Estimated by a model fitted to DFT

ML-predicted r2SCAN gives W on the Ga site paired with a Ga vacancy [0] in GaAs (F-43m) (zinc-blende) a migration enthalpy of 2.27 eV. ML-estimated r2SCAN predicts that interstitial Mg diffusion in SiC (F-43m) (3C, charge 0) has a long-range migration barrier of 2.09 eV. ML-estimated r2SCAN predicts that the +3 state of F on O moving with a neighbouring V_O in Sc2O3 (Ia-3) (bixbyite) has a hopping barrier for long-range diffusion of 1.07 eV. ML-r2SCAN gives the Cd interstitial in charge state 0 in germanium a rate-limiting migration barrier of 0.8 eV. ML-r2SCAN predicts that Ge(Zn) diffusing via V(Zn) with charge -2 in ZnSe (F-43m) (zinc-blende) has a long-range migration barrier of 1.62 eV. surrogate r2SCAN gives the C_As-V_As pair carrying total charge 0 in zinc-blende AlAs a hopping barrier for long-range diffusion of 2.58 eV. estimated r2SCAN predicts that Mn_i with charge +1 in In2O3 (Ia-3) (bixbyite) has a diffusion barrier of 0.74 eV. surrogate r2SCAN predicts that antimony migration by the interstitial mechanism in TiO2 (P42/mnm) (rutile, charge +3) has a migration barrier of 1.49 eV. ML-estimated r2SCAN gives B migration by the vacancy mechanism in ZnO (P63mc) (wurtzite, on Zn's site, paired with a vacancy of Zn, charge -1) a migration energy of 1.97 eV. estimated r2SCAN gives F_int(+1) in SrTiO3 (I4/mcm) (tetragonal) a kinetic barrier to long-range diffusion of 1.68 eV. ML-r2SCAN predicts that C in interstitial configuration, q = +2 in zircon, ZrSiO4 has a kinetic barrier to long-range diffusion of 1.52 eV. surrogate r2SCAN gives Mn atom at an interstitial site, q = +3 in HfSiO4 (zircon-type) a kinetic barrier to long-range diffusion of 0.65 eV. estimated r2SCAN gives Cr_i^+1 in BN (hexagonal) an energy barrier for diffusion (excluding formation) of 0.42 eV. ML-predicted HSE06 gives Ag on interstitial sites [+2] in β-Ga2O3 a migration enthalpy of 0.49 eV. ML-estimated r2SCAN predicts that Ca_Co with a neighbouring V_Co in Co (hcp) has a hopping barrier for long-range diffusion of 1.33 eV. ML-predicted HSE06 gives S(i) in charge state 0 in ZrO2 (P21/c) (monoclinic) a migration barrier of 1.8 eV.